a-SiO2 with a CoAg metal gate was studied in ML-r²SCAN (remark: a learned potential made the glass; this method failed a lab check), where its effective work function equals 4.0 eV.
largely disordered LaRe on amorphous HfSiO4 was studied in ML-r²SCAN (remark: a learned potential made the glass; this method failed a lab check), where its effective work function equals 3.6 eV.
Within ML-r²SCAN, AgSn on amorphous HfO2 with 4.5 O/nm² between them (remark: a learned potential made the glass; this method failed a lab check) is found to have an effective work function of 4.9 eV.
Within ML-r²SCAN, largely disordered AlAu on amorphous Al2O3 with 4.5 O/nm² between them (remark: a learned potential made the glass; this method failed a lab check) is found to have an effective work function of 4.2 eV.
Within ML-r²SCAN, a-Al2O3 with a largely disordered Cu3Au metal gate (remark: a learned potential made the glass; this method failed a lab check) is found to have an effective work function of 4.5 eV.
Within ML-r²SCAN, crystalline Ta3Pb on amorphous Al2O3 (remark: a learned potential made the glass; this method failed a lab check) is found to have an effective work function of 4.0 eV.
Hf3W on amorphous HfO2 with 2 O/nm² between them was studied in ML-r²SCAN (remark: a learned potential made the glass; this method failed a lab check), where its effective work function equals 3.5 eV.
Within ML-r²SCAN, a-HfSiO4 with a Fe3Zr metal gate (remark: a learned potential made the glass; this method failed a lab check) is found to have an effective work function of 4.0 eV.
a-HfO2 with a SbZr metal gate, with 2 O/nm² at the interface was studied in ML-r²SCAN (remark: a learned potential made the glass; this method failed a lab check), where its effective work function equals 3.8 eV.
a-HfO2 with a crystalline AlCr metal gate, with 4.5 O/nm² at the interface was studied in ML-r²SCAN (remark: a learned potential made the glass; this method failed a lab check), where its effective work function equals 3.7 eV.
Within ML-r²SCAN, a-HfSiO4 with a crystalline vanadium carbide metal gate, with 2 O/nm² at the interface (remark: a learned potential made the glass; this method failed a lab check) is found to have an effective work function of 5.5 eV.
Within ML-r²SCAN, a-HfO2 with an AlBe metal gate (remark: a learned potential made the glass; this method failed a lab check) is found to have an effective work function of 3.5 eV.
Within ML-r²SCAN, a-SiO2 with a Cd3Y metal gate (remark: a learned potential made the glass; this method failed a lab check) is found to have an effective work function of 3.6 eV.
Within ML-r²SCAN, a-SiO2 with an Al3Ru metal gate (remark: a learned potential made the glass; this method failed a lab check) is found to have an effective work function of 3.9 eV.
a-Al2O3 with a W3Bi metal gate was studied in ML-r²SCAN (remark: a learned potential made the glass; this method failed a lab check), where its effective work function equals 4.3 eV.
a-Al2O3 with a ReNb metal gate was studied in ML-r²SCAN (remark: a learned potential made the glass; this method failed a lab check), where its effective work function equals 3.9 eV.
a-Al2O3 with a Ta3Rh metal gate was studied in ML-r²SCAN (remark: a learned potential made the glass; this method failed a lab check), where its effective work function equals 3.9 eV.
a-HfO2 with a FeLu metal gate was studied in ML-r²SCAN (remark: a learned potential made the glass; this method failed a lab check), where its effective work function equals 3.3 eV.
Within ML-r²SCAN, a-SiO2 with a Re3Pd metal gate (remark: a learned potential made the glass; this method failed a lab check) is found to have an effective work function of 4.4 eV.
ZrRu on amorphous Al2O3 was studied in ML-r²SCAN (remark: a learned potential made the glass; this method failed a lab check), where its effective work function equals 3.7 eV.
a-HfSiO4 with a V3Be metal gate was studied in ML-r²SCAN (remark: a learned potential made the glass; this method failed a lab check), where its effective work function equals 4.1 eV.
NiSc on amorphous ZrO2 was studied in ML-r²SCAN (remark: a learned potential made the glass; this method failed a lab check), where its effective work function equals 3.6 eV.
a-SiO2 with a CrY metal gate was studied in ML-r²SCAN (remark: a learned potential made the glass; this method failed a lab check), where its effective work function equals 3.2 eV.
crystalline Nb3MoN4 on amorphous HfSiO4 with 7 O/nm² between them was studied in ML-r²SCAN (remark: a learned potential made the glass; this method failed a lab check), where its effective work function equals 5.7 eV.
Within ML-r²SCAN, a-SiO2 with a largely disordered Zr3Sr metal gate (remark: a learned potential made the glass; this method failed a lab check) is found to have an effective work function of 3.0 eV.
a-ZrO2 with a SiTa metal gate was studied in ML-r²SCAN (remark: a learned potential made the glass; this method failed a lab check), where its effective work function equals 4.0 eV.
Within ML-r²SCAN, Sn3Ni on amorphous ZrO2 (remark: a learned potential made the glass; this method failed a lab check) is found to have an effective work function of 4.3 eV.
Within ML-r²SCAN, a-HfSiO4 with a crystalline HfNb metal gate, with 2 O/nm² at the interface (remark: a learned potential made the glass; this method failed a lab check) is found to have an effective work function of 3.9 eV.
PdY on amorphous HfO2 was studied in ML-r²SCAN (remark: a learned potential made the glass; this method failed a lab check), where its effective work function equals 3.4 eV.
Within ML-r²SCAN, a-HfO2 with a Ni3Tl metal gate (remark: a learned potential made the glass; this method failed a lab check) is found to have an effective work function of 4.1 eV.
Within ML-r²SCAN, CaZr on amorphous HfO2 (remark: a learned potential made the glass; this method failed a lab check) is found to have an effective work function of 3.3 eV.
a-ZrO2 with an Ir3Cd metal gate, with 7 O/nm² at the interface was studied in ML-r²SCAN (remark: a learned potential made the glass; this method failed a lab check), where its effective work function equals 5.4 eV.